# Output of a DFT surrogate for real and hypothetical materials (not calculations)

Calculations on Hf4Pt2Zn3 [P-3m1] with ML-r²SCAN yield a plasma frequency ωp of 2.9 eV. With ML-r²SCAN, we obtain for Ca2TiRh4Sb3 [R-3m] a plasma frequency ωp of 2.4 eV. Calculations on Y₃Pd₇Ag₄ [C2/m, #12] with ML-r²SCAN yield a plasma frequency ωp of 3.6 eV. Calculations on SrLa3Ni [P-1] with ML-r²SCAN+rVV10 yield a plasma frequency ωp of 1.8 eV. Calculations on Sr₄CrNb₃O₁₂ [Im3̄m, #229] with ML-r²SCAN+U yield a plasma frequency ωp of 2.6 eV. With ML-r²SCAN+rVV10, we obtain for ZrTa2TiBi4 [P6mm] a plasma frequency ωp of 2.6 eV. With ML-r²SCAN, we obtain for Pd₃B₄ [Immm, #71] a plasma frequency ωp of 4.8 eV. Calculations on Hf₅NbFeSnRh [P2, #3] with ML-r²SCAN yield a plasma frequency ωp of 2.3 eV.